Crystal  Space group  Method  B/G
Pd8Ni16Cu3Co12  P2/m  ML-r2SCAN  2.44
CaSnTe2  P4/nmm  ML-r²SCAN+rVV10  1.72
Sc8Co3Ag3SnGe  P1  ML-r2SCAN  2.20
Al2CuCr  Fm-3m  ML-r2SCAN  1.86